Estimates, from a fitted model

# ML-estimated highest phonon frequency ω_max [cm⁻¹]; ML-estimated volume per atom [Å³]; ML-estimated bulk modulus K [GPa]; ML-estimated enthalpy of formation [eV/atom]; ML-estimated coefficient of thermal conductivity [W/(m K)]
Li10EuNb3TeO17 = 833, 10.3, 97, -2.6, 2.1
Ti2Ge0.92Si0.08C = 642, 13.2, 173, -0.9, 31
MgSeO4 [Pnma, No. 62] = 982, 12.2, 62, -1.7, 4.4
InSi2 = 380, 20, 71, 0.09, 37
Zn(CS)2 = 1577, 18.2, 25.9, -0.04, 3.0
Ba2Al2Ti4O13 = 900, 12.3, 123, -3.4, 2.0
Ta4Zn3Ag6Ge3O22 = 887, 12.7, 116, -1.9, 1.1
H7RuCl5O7 = 2598, 14.5, 12.3, -0.61, 1.7